Surrogate-model predictions for materials that may not exist (not simulated directly):

Within ML-r²SCAN, the PdNi–HfO2 interface (remark: a learned potential made the glass; this method failed a lab check) is found to have an effective work function of 4.63 eV.
the calcium cadmium iridium oxide Ca2CdIrO6 (R-3, no. 148) was studied in ML-r²SCAN, where its estimated band gap equals 0.80 eV.
Within ML-r2SCAN with HSE06 band edges, a fluorine substitutional on selenium in cadmium beryllium selenide CdBeSe2 (Pna21, no. 33) (at the allowed chemical potentials that minimize its formation energy) (remark: further charges may be stable) is found to have a formation energy with Fermi level in mid gap of 1.65 eV.
Ta2O3 (P4/m) was studied in ML-r²SCAN, where its estimated band gap equals 0.00 eV.
GaN (000-1) with a LaPd3 overlayer was studied in ML-r²SCAN, where its interface energy equals 1.16 J/m².
Within ML-r2SCAN+D3, amorphous As8Se6Si16Te70 (remark: a learned potential made the glass) is found to have a formation energy of 0.04 eV/atom.
The (11-20) surface of In3Co21Bi4As2 (P63mc) was studied in ML-r²SCAN, where its adsorption energy of H by r2SCAN equals -0.55 eV.
Within ML-r2SCAN with HSE06 band edges, a hydrogen interstitial defect in Cu2HfTe2Se (C2/m, no. 12) (remark: further charges may be stable) is found to have a transition level above valence band (+1/0) of 0.22 eV.
Within ML-r²SCAN, an amorphous SiO2/HfO2 stack with an oxide layer whose cations are 75% titanium and 25% samarium (remark: a learned potential made the glass; this method failed a lab check; the HfO2 is largely crystalline) is found to have a threshold shift of -0.159 V.
amorphous Ge8Sb8Se30Te54 was studied in an ML model of a learned potential, where its density equals 5.25 g/cm³.
Within ML-r²SCAN, an YAuOSe(112) slab (P4/nmm, no. 129) (from the bulk band edges) is found to have an ionization potential of 4.72 eV.
the rubidium barium arsenide RbBaAs (P4/nmm, no. 129) was studied in ML-r2SCAN+rVV10, where its hole mass equals 1.06 m_e.
A neutral vacant nitrogen site in ThZnPN (R-3m, no. 166) (N-rich limit) was studied in ML-r²SCAN, where its formation energy equals 3.93 eV.
Within ML-r²SCAN, Sr3YHf2O9 (P-3m1) is found to have a plasma frequency of 1.26 eV.
C20H40CuI6O6 (P-1, no. 2) was studied in ML-r2SCAN+rVV10, where its formation energy equals -0.29 eV per atom.
amorphous S63Bi37 oxide was studied in ML-r2SCAN+rVV10 (remark: a learned potential made the glass), where its formation energy equals -1.66 eV/atom.
Within ML-HSE06, LiSrVF6 (P312) is found to have an electronic permittivity of 2.09.
A chlorine interstitial defect in cadmium zinc oxide Cd5ZnO6 (C2/m, no. 12) was studied in an ML model of the study of a defect (r2SCAN, against HSE06's band edges) (remark: further charges may be stable), where its defect's formation energy in mid-gap, under the growth that favours it equals 3.39 eV.
La5Zn3AgSn (Pnnm) was studied in ML-r²SCAN, where its formation energy equals -0.41 eV per atom.
Within ML-r²SCAN, the (001) surface of magnesium gallium silicide MgGaSi (Pnma, no. 62) is found to have a surface energy of 0.70 J/m².
the hafnium zinc mercury telluride HfZn5HgTe (P2/c, no. 13) was studied in ML-r²SCAN, where its bulk modulus equals 61 GPa.
Within ML-r²SCAN, a Zn3InAsTe3(012) slab (Pmm2, no. 25) (from the bulk band edges) is found to have an ionization potential of 5.20 eV.
orthorhombic Ag2O3 (010) with a cubic SiGe (110) overlayer was studied in ML-r2SCAN+rVV10 with HSE06 band edges, where its valence offset (film less substrate) equals 1.34 eV.
The Al_Au + Au_Al antisite pair in intermetallic SrAuAl (Pnma, no. 62) (charge: 0) was studied in ML-r²SCAN, where its energy to exchange two nearby atoms equals 0.64 eV.